Surrogate-model predictions for possibly hypothetical materials.

1. Zr3Nb3TeSe6 (#182), Zr–Nb antisite pair, charge: 0: ML-r2SCAN energy cost of swapping two nearby atoms 0.52 eV
2. HfAg2Sn2 (#139), Ag–Sn antisite pair, charge: 0: ML-r2SCAN energy cost of swapping two nearby atoms 0.59 eV
3. RbHf5N6 (#194), Rb–Hf antisite pair, charge: 0: ML-r2SCAN energy cost of swapping two nearby atoms 6.14 eV
4. Sr4La2Cu6O13 (Fmmm), Sr and La on each other's sites, charge: 0: ML-r2SCAN energy cost of swapping two nearby atoms 0.57 eV
5. Ca4Th3SnO12 (P-1), Th and Sn on each other's sites, charge: 0: ML-r2SCAN energy cost of swapping two nearby atoms 0.43 eV
6. Cs3Dy2YTe6 (#12), Dy–Y antisite pair, charge: 0: ML-r²SCAN+rVV10 energy cost of swapping two nearby atoms -0.03 eV
7. Ti3GeC2 (P63/mmc), Ge and Ti on each other's sites, charge: 0: ML-r2SCAN energy cost of swapping two nearby atoms 4.88 eV
8. MgIrSn4 (#63), Sn–Mg antisite pair, charge: 0: ML-r2SCAN energy cost of swapping two nearby atoms 0.52 eV
9. SrNbGa (Pnma), Ga and Nb on each other's sites, charge: 0: ML-r2SCAN energy cost of swapping two nearby atoms 1.25 eV
10. Zr27PTe26 (#187), Zr–Te antisite pair, charge: 0: ML-r2SCAN energy cost of swapping two nearby atoms 3.69 eV
11. In2Al (#136), Al–In antisite pair, charge: 0: ML-r2SCAN energy cost of swapping two nearby atoms 0.26 eV
12. Sr3Al2O6 (I4/mmm), Al and Sr on each other's sites, charge: 0: ML-r2SCAN energy cost of swapping two nearby atoms 4.51 eV